Estimated by a model fitted to DFT

1. cubic TiRu(100)/GdFeO3-type SrRuO3(010) stack: estimated r2SCAN+rVV10 work per unit area to separate the interface into two free surfaces 5.73 J m⁻²
2. cubic PbF2(111)/t-HfO2(100) stack: estimated r2SCAN+rVV10 work per unit area to separate the interface into two free surfaces 1.44 J m⁻²
3. Pnma PdSi(111) on Pmmn RuB2(110): estimated r2SCAN+rVV10 work per unit area to separate the interface into two free surfaces 3.11 J m⁻²
4. Co2Si-type Ni2Ge(100)/orthorhombic Ni2Si(001) stack: estimated r2SCAN+rVV10 work per unit area to separate the interface into two free surfaces 3.63 J m⁻²
5. hexagonal YSi2(10-11)/tetragonal Ga2Te5(100) stack: estimated r2SCAN+rVV10 (remark: this method failed a lab check: work of separation) work per unit area to separate the interface into two free surfaces 0.6 J m⁻²
6. Pmmn CuTe(001) on P-3m1 TiSe2(0001): estimated r2SCAN+rVV10 work per unit area to separate the interface into two free surfaces 0.34 J m⁻²
7. hexagonal Mg(0001)/β-Zr2N2S(0001) stack: estimated r2SCAN+rVV10 (remark: this method failed a lab check: work of separation) work per unit area to separate the interface into two free surfaces 1.02 J m⁻²
8. P-3m1 CaMg2As2(0001) on F-43m GaP(111)A: estimated r2SCAN+rVV10 work per unit area to separate the interface into two free surfaces 1.02 J m⁻²
9. wolframite-type InNbO4(010)/tetragonal AgInS2(110) stack: estimated r2SCAN+rVV10 work per unit area to separate the interface into two free surfaces 0.55 J m⁻²
10. trigonal BaZnO2(01-12)/1:2 ordered perovskite Ba3MgNb2O9(10-12) stack: estimated r2SCAN+rVV10 work per unit area to separate the interface into two free surfaces 2.05 J m⁻²
11. orthorhombic WP2(111)/trigonal Ni2In3(10-10) stack: estimated r2SCAN+rVV10 work per unit area to separate the interface into two free surfaces 2.56 J m⁻²
12. cubic ZrO2(110)/scheelite-type CaZnF4(001) stack: estimated r2SCAN+rVV10 work per unit area to separate the interface into two free surfaces 1.26 J m⁻²